These calculated values have been blurred a little, so none is exact

Q: What does approximate HSE06 hybrid DFT give for Al on Si's site next to P on C's site in 4H-SiC (P63mc)?
A: The binding energy Eb (energy cost of separating the pair) for EF at the VBM is 0.58 eV.

Q: What does approximate HSE06 hybrid DFT give for Al on Zr's site next to a vacancy of O in monoclinic ZrO2 (P21/c)?
A: The transition level ε(+/0) measured from the VBM is 3.87 eV.

Task: estimate the approximate HSE06 hybrid DFT result for Zn on Ga's site next to Zn on Ga's site in zinc-blende GaAs (F-43m).
Answer: binding energy Eb (energy cost of separating the pair) for EF at the VBM -0.17 eV

Q: What does approximate HSE06 hybrid DFT give for diffusion of interstitial As in zinc-blende ZnS (charge state +1)?
A: The ΔEm for 3D migration is 0.96 eV.

Q: What does approximate HSE06 hybrid DFT give for vacancy-mediated Cl diffusion on the Se sublattice in zinc-blende ZnSe (charge state +3) (remark: The guest and the vacancy have formal charges of one sign, so they may repel, and be kept together only by the definition)?
A: The ΔEm for 3D migration is 1.18 eV.

Q: What does approximate r2SCAN meta-GGA give for vacancy-mediated Si diffusion on the Al sublattice in θ-alumina (charge state -2)?
A: The migration energy barrier along the [0 1 0] direction is 3.32 eV.

Q: What does approximate HSE06 hybrid DFT give for a complex of substitutional C on the O site and substitutional In on the Hf site in monoclinic hafnium oxide (remark: the host may rearrange around C_O–In_Hf(+5); the host may rearrange around C_O(+6); C_O(+6) may not be converged)?
A: The binding energy Eb (energy cost of separating the pair) for C_O⁶⁺ + In_Hf⁻ → (C_O-In_Hf)⁵⁺ is 1.92 eV.

Task: estimate the approximate HSE06 hybrid DFT result for C migration by the interstitial mechanism in MoS2 (P63/mmc) (bulk 2H, charge 0).
Answer: migration barrier within the (0 0 1) plane 1.96 eV

Q: What does approximate HSE06 hybrid DFT give for a complex of substitutional Se on the P site and substitutional Sn on the In site in zinc-blende indium phosphide?
A: The binding energy Eb (energy cost of separating the pair) for EF at the CBM is -0.41 eV.

Q: What does approximate HSE06 hybrid DFT give for Mg on In's site next to Mg on In's site in bixbyite In2O3 (Ia-3)?
A: The transition level ε(0/2-) measured from the VBM is 1.37 eV.

Task: estimate the approximate HSE06 hybrid DFT result for a complex of substitutional C on the O site and substitutional Ti on the Ga site in monoclinic gallium oxide.
Answer: binding energy Eb (energy cost of separating the pair) for EF at midgap -1.15 eV

Q: What does approximate HSE06 hybrid DFT give for La on Hf's site next to Mg on Hf's site in HfZrO4 (Pc) (an ordered alloy) (remark: the host may rearrange around Mg_Hf(+1); a lower state of Mg_Hf(+1) may be missing)?
A: The binding energy Eb (energy cost of separating the pair) for La_Hf⁻ + Mg_Hf⁺ → (La_Hf-Mg_Hf)⁰ is 1.3 eV.

Q: What does approximate HSE06 hybrid DFT give for Al on Ga's site next to F on O's site in InGaZnO4 (P2/m) (an ordered alloy)?
A: The binding energy Eb (energy cost of separating the pair) for neutral pair from neutral constituents is 0.06 eV.

Task: estimate the approximate r2SCAN meta-GGA result for vacancy-mediated Te diffusion on the As sublattice in zinc-blende boron arsenide (charge state -2) (remark: In r2SCAN the search met a form with two or more host atoms on other elements' sites, 8.0 eV under the path's top; The r2SCAN search in 64 sites also met a path whose top is at only about 7.8 eV; The program warned of excitonic_instability at the lowest form or on the highest hop, so an electronic state may not be the lowest).
Answer: ΔEm for 3D migration 9.14 eV

Q: What does approximate HSE06 hybrid DFT give for a complex of substitutional In on the Zn site and an O vacancy in wurtzite zinc oxide?
A: The binding energy Eb (energy cost of separating the pair) for EF at the VBM is -1.43 eV.

Task: estimate the approximate HSE06 hybrid DFT result for a complex of substitutional Mg on the Si site and substitutional N on the O site in alpha-quartz silica (#154) (remark: Mg_Si–N_O can rearrange into a lower defect).
Answer: transition level ε(+/0) measured from the VBM 2.28 eV